Right, the ML-estimated melting point of KTeCN is 603 kelvins.